{"compound": "CsPaAs2", "space_group": "P63/mmc", "system": "(10-11) surface, from the bulk band edges", "method": "ML-r²SCAN", "IP [eV]": 3.4}
{"compound": "cubic F6InU", "space_group": "Fm-3m", "system": "(111) surface, from the bulk band edges", "method": "ML-r2SCAN+U", "IP [eV]": 6.5}
{"compound": "Ca3Sn2As4", "space_group": "P21/c", "system": "(010) surface, from the bulk band edges", "method": "ML-HSE", "IP [eV]": 4.5}
{"compound": "orthorhombic BN2Sc", "space_group": "Pmc2_1", "system": "(010) surface, from the bulk band edges", "method": "ML-HSE", "IP [eV]": 4.5}
{"compound": "monoclinic Cu2F8Ru", "space_group": "C2/m", "system": "(20-1) surface, from the bulk band edges", "method": "ML-HSE", "IP [eV]": 9.0}
{"compound": "orthorhombic AuS3ScSr", "space_group": "Cmcm", "system": "(010) surface, from the bulk band edges", "method": "ML-HSE", "IP [eV]": 3.3}
{"compound": "Li3SbS4", "space_group": "Pmn21", "system": "(010) surface, from the bulk band edges", "method": "ML-r²SCAN", "IP [eV]": 6.5}
{"compound": "SrNiP2O7", "space_group": "P21/c", "system": "(010) surface, from the bulk band edges", "method": "ML-HSE", "IP [eV]": 7.4}
{"compound": "tetragonal BaCoNd2S5", "space_group": "I4/mcm", "system": "(001) surface, from the bulk band edges", "method": "ML-r2SCAN+rVV10", "remark": "4f levels left out", "IP [eV]": 6.0}
{"compound": "rhombohedral CaFe2O24P6Sb2", "space_group": "R-3", "system": "(0001) surface, from the bulk band edges", "method": "ML-r2SCAN+U", "IP [eV]": 8.5}
{"compound": "monoclinic Mg4O9W2", "space_group": "C2/c", "system": "(001) surface, from the bulk band edges", "method": "ML-HSE", "IP [eV]": 3.3}
{"compound": "monoclinic GaMg8Se12Zn3", "space_group": "Cm", "system": "(10-1) surface, from the bulk band edges", "method": "ML-HSE", "IP [eV]": 5.2}
{"compound": "orthorhombic BrCLaN2", "space_group": "Cmcm", "system": "(100) surface, from the bulk band edges", "method": "ML-HSE", "IP [eV]": 6.3}
{"compound": "monoclinic As2H2O10PbTi2", "space_group": "C2/m", "system": "(201) surface, from the bulk band edges", "method": "ML-HSE", "IP [eV]": 8.1}
{"compound": "cubic As3Ca3Y", "space_group": "P2_13", "system": "(100) surface, from the bulk band edges", "method": "ML-HSE", "IP [eV]": 3.9}
{"compound": "triclinic As8Cd8In8SSe7", "space_group": "P1", "system": "(1-10) surface, from the bulk band edges", "method": "ML-r2SCAN+rVV10", "IP [eV]": 5.4}
{"compound": "triclinic O29Sc6Si10", "space_group": "P-1", "system": "(110) surface, from the bulk band edges", "method": "ML-r²SCAN", "IP [eV]": 7.7}
{"compound": "monoclinic As2Ge4H12N2O10V2", "space_group": "P2_1/c", "system": "(001) surface, from the bulk band edges", "method": "ML-r2SCAN+U+rVV10", "IP [eV]": 4.5}
{"compound": "La2CuP3PdO13", "space_group": "C2/c", "system": "(310) surface, from the bulk band edges", "method": "ML-r²SCAN", "IP [eV]": 6.5}
{"compound": "monoclinic C2N2SrTe2", "space_group": "C2/c", "system": "(100) surface, from the bulk band edges", "method": "ML-HSE", "IP [eV]": 6.2}
{"compound": "monoclinic Gd2O6Te", "space_group": "P2_1/c", "system": "(012) surface, from the bulk band edges", "method": "ML-r2SCAN+U", "IP [eV]": 7.2}
{"compound": "rhombohedral Ba7GaO18V6", "space_group": "R-3", "system": "(3-2-12) surface, from the bulk band edges", "method": "ML-r²SCAN", "IP [eV]": 3.0}
{"compound": "K3NaBr4", "space_group": "Cmmm", "system": "(010) surface, from the bulk band edges", "method": "ML-r2SCAN+rVV10", "IP [eV]": 6.2}
{"compound": "monoclinic CuO", "space_group": "P2_1/c", "system": "(001) surface, from the bulk band edges", "method": "ML-r²SCAN", "IP [eV]": 5.3}